Surrogate-model predictions

Q: What does ML-HSE06 give for Mo on Ga's site next to interstitial Cu in beta-Ga2O3 [C2/m]?
A: The binding energy (positive if they attract) (Mo_Ga(+2) + Cu_i(+1) → Mo_Ga–Cu_i(+3)) is -0.56 eV.

Q: What does estimated HSE06 give for a Be atom at an interstitial site beside a Nb_Al substitution in zinc-blende AlAs?
A: The E_B (neutral) is 0.65 eV.

Q: What does ML-estimated HSE06 give for Al at a site normally held by Si in the first coordination shell of Cu occupying one Si site in α-quartz SiO2?
A: The binding energy (attraction positive) for Al_Si(-1) + Cu_Si(0) → Al_Si–Cu_Si(-1) is 0.85 eV.

Q: What does ML-HSE06 give for S on O's site next to Ti on Zn's site in wurtzite ZnO [P63mc]?
A: The binding energy of the +1 complex is -0.08 eV.

Task: estimate the estimated HSE06 result for Br at a site normally held by O and an interstitial F atom side by side in α-Al2O3 [R-3c].
Answer: binding energy when E_F lies at mid-gap 1.02 eV

Task: estimate the ML-predicted HSE06 result for Te on N's site next to interstitial Ni in wurtzite GaN [P63mc].
Answer: Fermi-level-dependent binding energy at mid-gap -0.03 eV

Q: What does surrogate HSE06 give for a nearest-neighbor pair of a Ni_i interstitial and sulfur in place of one phosphorus atom in zinc-blende GaP?
A: The binding energy in the neutral charge state is 0.07 eV.

Q: What does ML-HSE06 give for a Ni_i interstitial beside substitutional platinum on the silicon sublattice in silicon?
A: The binding energy of the complex formed via Pt_Si(0) + Ni_i(0) → Pt_Si–Ni_i(0) is 0.53 eV.

Task: estimate the ML-HSE06 result for a single N atom replacing Sb in the first coordination shell of one C atom in place of a host Sb atom in GaSb-I.
Answer: binding energy (positive if they attract) (between neutral defects) -0.19 eV

Task: estimate the estimated HSE06 result for a single As atom replacing Hf immediately neighbouring Se substituting for O in monoclinic HfO2 [P21/c].
Answer: charge-conserving binding energy for As_Hf(-3) + Se_O(0) → As_Hf–Se_O(-3) 1.27 eV

Q: What does ML-predicted HSE06 give for Ge substituting for In next to a V_O vacancy in crystalline InGaZnO4, with Ga and Zn ordered in rows?
A: The equilibrium binding energy at the valence band's top is -0.43 eV.

Task: estimate the ML-predicted HSE06 result for Ag occupying one Al site next to Li at a site normally held by Al in wurtzite AlN.
Answer: fixed-charge binding energy for Ag_Al(0) + Li_Al(0) → Ag_Al–Li_Al(0) 0.84 eV